Surrogate-model predictions for real and hypothetical materials (not simulated directly)

β-Ba₂TiO₄(10-1) covered by orthorhombic Ca₂Si(001) | ML-r2SCAN+rVV10 (remark: this method failed a lab check) | W_sep: 1.12 J/m^2
MgSc2Ag6 in Immm | ML-r2SCAN meta-GGA | Drude plasma frequency: 4.14 eV
EuTc₃As₃P in R3, (10-11) face | ML-r2SCAN+rVV10 | surface formation energy: 1.36 J/m^2
amorphous La37Al35Si28 oxide | an ML model of a learned potential | density ρ: 4.20 g/cm³
monolayer Sb2Te3 on Pd(100) | ML-r2SCAN+rVV10 | unrelaxed separation energy per unit area: 2.36 J/m^2
junction between β-AlInₓGa₁₋ₓO₃ (x = 0.25) and β-(AlₓIn₁₋ₓ)₂O₃ (x = 0.75) on β-Al₀.₇₅In₀.₅Ga₀.₇₅O₃(−201) | an ML model of a dielectric-dependent hybrid+SOC (remark: this method failed a lab check) | CBO (β-Al₁.₅In₀.₅O₃ − β-AlIn₀.₂₅Ga₀.₇₅O₃): 0.42 eV
Nb₂PdSi₂ in C2/m, (3 1 -1) face | an ML model of the study of adsorption in HSE06+D4 (starting from r2SCAN+rVV10's structures) | adsorption energy E_ads of CO calculated using HSE06 with the D4 dispersion correction: -1.99 eV
Lu₁₇GdO₂₄Cl₆ in P1 | ML-HSE06 hybrid DFT | estimated band gap: 5.08 eV